Estimated by a model fitted to DFT

## fcc Ag(110)/cubic LaZn(110)
ML-r2SCAN+rVV10 results
separation work: 2.13 J/m^2

## Sr(001)/Si<sub>3</sub>N<sub>4</sub>(10−10) (α-silicon nitride structure) interface
ML-r2SCAN+rVV10 results
remark: this method failed its lab check
ideal work of separation (W<sub>sep</sub>): 2.03 J/m^2

## cubic TiRu(100)/fluorite-type NiSi<sub>2</sub>(110)
ML-r2SCAN+rVV10 results
separation work: 4.28 J/m^2

## fcc Ag(110)/hexagonal CdSe(11-20)
ML-r2SCAN+rVV10 results
remark: this method failed a lab check: work of separation
separation work: 0.86 J/m^2

## Fm-3m TaN(100) on Pm-3m NbRh3(100)
ML-r2SCAN+rVV10 results
separation work: 3.93 J/m^2

## Fm-3m K2PtCl6(100) on Pnma BaBr2(100)
ML-r2SCAN+rVV10 results
separation work: 0.25 J/m^2

## hexagonal Pt<sub>2</sub>Ge(10-10)/A15 Nb<sub>3</sub>Te(111)
ML-r2SCAN+rVV10 results
separation work: 4.33 J/m^2

## rhombohedral Sb(0001)/fcc Al(110)
ML-r2SCAN+rVV10 results
separation work: 0.71 J/m^2

## cubic La(111)/hexagonal MgB<sub>2</sub>(10-10)
ML-r2SCAN+rVV10 results
separation work: 4.25 J/m^2

## trigonal PtSe<sub>2</sub>(0001)/rutile RuO<sub>2</sub>(110)
ML-r2SCAN+rVV10 results
separation work: 0.48 J/m^2

## cubic SrHg(110)/tetragonal Ta<sub>2</sub>B(001)
ML-r2SCAN+rVV10 results
separation work: 2.16 J/m^2

## R-3 ZnGeO3(0001) on R-3m RbHoSe2(0001)
ML-r2SCAN+rVV10 results
separation work: 0.43 J/m^2

## hexagonal Pt<sub>2</sub>Ge(10-11)/cubic HfC(100)
ML-r2SCAN+rVV10 results
separation work: 2.95 J/m^2

## hexagonal TaSi<sub>2</sub>(0001)/cubic CoSi<sub>2</sub>(111)
ML-r2SCAN+rVV10 results
separation work: 3.22 J/m^2

## tetragonal Mo<sub>5</sub>Ge<sub>3</sub>(110)/hexagonal LiPd(10-10)
ML-r2SCAN+rVV10 results
separation work: 3.21 J/m^2

## Pt(111)/MoSi<sub>2</sub>(001) (molybdenum disilicide type) interface
ML-r2SCAN+rVV10 results
remark: this method has passed no lab check, and failed one on pairs that react
ideal work of separation (W<sub>sep</sub>): 4.86 J/m^2

## tetragonal KAlF<sub>4</sub>(001)/cubic BaS(100)
ML-r2SCAN+rVV10 results
separation work: 0.22 J/m^2

## monoclinic Ni<sub>3</sub>Sn<sub>4</sub>(001)/tetragonal InGaAs<sub>2</sub>(100) [zincblende (110)]
ML-r2SCAN+rVV10 results
remark: this method failed a lab check: work of separation
separation work: 1.24 J/m^2

## P63/mmc Zr(10-10) on P4/mcc TaTe4(100)
ML-r2SCAN+rVV10 results
separation work: 2.32 J/m^2

## orthorhombic Ni<sub>3</sub>B(001)/cubic V<sub>3</sub>Sn(100)
ML-r2SCAN+rVV10 results
separation work: 4.68 J/m^2

## WC-type ZrTe(10-11)/cubic CsBr(110)
ML-r2SCAN+rVV10 results
remark: this method failed a lab check: work of separation
separation work: 0.59 J/m^2

## tetragonal Cr<sub>5</sub>B<sub>3</sub>(001)/emplectite BiCuS<sub>2</sub>(001)
ML-r2SCAN+rVV10 results
remark: this method failed a lab check: work of separation
separation work: 3.63 J/m^2

## monoclinic LaNbO<sub>4</sub>(110)/trigonal CaZn<sub>2</sub>P<sub>2</sub>(0001)
ML-r2SCAN+rVV10 results
separation work: 0.84 J/m^2

## fcc Ag(111)/scheelite-type CaZnF<sub>4</sub>(101)
ML-r2SCAN+rVV10 results
remark: this method failed a lab check: work of separation
separation work: 0.62 J/m^2

## orthorhombic Ru<sub>5</sub>Si<sub>3</sub>(110)/CsCl-type HoHg(100)
ML-r2SCAN+rVV10 results
separation work: 3.9 J/m^2

## tetragonal MoO<sub>2</sub>(100)/tetragonal BaTe<sub>2</sub>(112)
ML-r2SCAN+rVV10 results
remark: this method failed a lab check: work of separation
separation work: 0.6 J/m^2

## F-43m GaSb(110) on P42/mnm MgF2(110)
ML-r2SCAN+rVV10 results
separation work: 0.23 J/m^2

## rhombohedral RbIO<sub>3</sub>(11-20)/tetragonal Pr<sub>2</sub>O<sub>2</sub>Te(103)
ML-r2SCAN+rVV10 results
separation work: 0.78 J/m^2

## cubic NiAl(110)/tetragonal Th<sub>2</sub>N<sub>2</sub>Te(102)
ML-r2SCAN+rVV10 results
remark: this method failed a lab check: work of separation
separation work: 0.95 J/m^2

## tetragonal Mo<sub>3</sub>B<sub>2</sub>(110)/hexagonal PtSn(10-10)
ML-r2SCAN+rVV10 results
separation work: 3 J/m^2

## tetragonal TiAl(110)/rhombohedral NaLuS<sub>2</sub>(10-14)
ML-r2SCAN+rVV10 results
remark: this method failed a lab check: work of separation
separation work: 1.48 J/m^2

## Ca(001)/MoO<sub>2</sub>(−101) (tugarinovite type) interface
ML-r2SCAN+rVV10 results
remark: this method has passed no lab check, and failed one on pairs that react
ideal work of separation (W<sub>sep</sub>): 2.53 J/m^2